crystal; space group; system; functional; remark; result
crystalline Ru₃Al on SiO₂; -; -; ML-r2SCAN; "a learned potential made the glass; this method failed a lab check"; effective gate work function φ_m,eff 4.55 eV
ZnTe₀.₁₈₇₅Se₀.₈₁₂₅–Al₀.₃₁₂₅In₀.₆₈₇₅As heterointerface, pseudomorphic on ZnSe(001); -; -; ML-HSE06 + spin-orbit coupling; this method failed a lab check; barrier height for holes going from ZnSe₀.₈₁₂₅Te₀.₁₈₇₅ to In₀.₆₈₇₅Al₀.₃₁₂₅As -0.63 eV
BaCoAgP; P4/nmm; -; ML-HSE06; -; predicted E_gap 0.00 eV
F1 Mo1 O4 Tm1; P1̄; -; ML-r2SCAN; -; m_e* 2.9 mₑ
Pr9Ga4B3As8O36; Pc; -; ML-r2SCAN; -; bulk modulus B_0 97 GPa
Ir1 Pd3; P4/mmm; -; ML-HSE06; -; predicted E_gap 0.00 eV
InAs–InSb heterointerface, pseudomorphic on GaP₀.₃₇₅Sb₀.₆₂₅(110); -; -; ML-HSE06 + spin-orbit coupling; this method failed a lab check; barrier height for holes going from InAs to InSb -1.05 eV
S6 Sr2 V1 W1; Fm3̄m; -; ML-r²SCAN+U; -; modulus of elasticity in shear 42.5 GPa
CuZn(110) on top of Ca-terminated CaSnO₃(010); -; -; ML-r²SCAN+rVV10; this method failed a lab check; interfacial cleavage energy 0.89 J m-2
hexagonal Hf(101̄1)/monoclinic ZnSiO₃(010) stack; -; -; ML-r²SCAN+rVV10; this method failed a lab check; work of separation (WoS) 2.70 J m-2
cubic LaAlO₃(110)/orthorhombic Ta₅B₆(010) stack; -; -; ML-r²SCAN+rVV10; this method failed a lab check; work of separation (WoS) 2.26 J m-2
Mg2HfZn9; R-3m; -; ML-r2SCAN; -; unscreened plasma frequency 4.40 eV
Cu2ZnSiSeS3; Pc; S migration by the vacancy mechanism, charge: -2, path: the easiest; ML-HSE06 on a learned potential's paths; -; migration barrier 1.09 eV
Th3ZrSb5; P63/mcm; Th and Zr on each other's sites, charge: 0; ML-r²SCAN+rVV10; -; formation energy of a close antisite pair 1.24 eV
Nb6 S4 Se5 Y5; C2/m; -; ML-r2SCAN; -; bulk modulus B_0 101 GPa
rhombohedral B₆P(101̄1) covered by orthorhombic HfSi(110); -; -; ML-r²SCAN+rVV10 with HSE06 band edges; this method failed a lab check; Schottky barrier height for electrons 1.30 eV